compound, symmetry, case, theory, remark, result
Zn9Sn3Te4Se8, I-42m, -, ML-r²SCAN+rVV10, -, electron effective mass 0.42 m_0
Cl impurity in W at T = 750 K, -, -, ML-r²SCAN, -, free energy change per solute atom on segregation from the bulk to grain boundaries -2.79 eV
amorphous Hf67Ta21Zr12 oxide, -, -, ML-r²SCAN+rVV10, a learned potential made the glass, density 8.73 g cm⁻³
Lu2Zr2Cu2O, I4/mmm, -, ML-r²SCAN, -, Drude plasma frequency 3.20 eV
GaBi3O6, P321, "O interstitial, at the allowed chemical potentials that minimize its formation energy", ML-r²SCAN with HSE06 band edges, further charges may be stable, formation energy with the Fermi level at midgap 0.79 eV
MgFeAsSe, R3m, -, ML-r²SCAN, -, formation enthalpy -0.58 eV/atom
a-Si0.66Zn0.25B0.09O0.602N0.735, -, -, ML-r²SCAN+rVV10, a learned potential made the glass, tensile modulus 138 GPa
FrRb4F5, C2/m, -, ML-r²SCAN, -, bulk modulus B0 26.4 GPa
CuCa2GaSe4, I-42m, Ga-site Cr, ML-r²SCAN with HSE06 band edges, further charges may be stable, (-1/0) level relative to the valence band maximum 1.39 eV
amorphous 33.3In2O3-37.3SiO2-29.3ZnO (mol%), -, -, ML-r²SCAN, a learned potential made the glass, static dielectric constant ε0 11.7
Y35Nb6In22S15, P6_3/mcm, -, ML-r²SCAN, without LO-TO splitting, highest Γ-point phonon frequency 330 cm-1
Zn4BiAlO7, P6_3/mmc, "Zn vacancy migration, ion charge: 2, path: the easiest", ML-r²SCAN on a learned potential's paths, -, diffusion energy barrier 1.11 eV